* Mo(110) on Sr-ended SrSnO3(010) (orthorhombic perovskite structure): ML-r2SCAN+rVV10 with HSE06 band edges φ$_{Bn}$ -0.13 eV
* PrMg$_{2}$(100)/MgPd(110) stack: ML-r2SCAN+rVV10 (remark: this method failed a lab check) work of separation 2.07 J/m2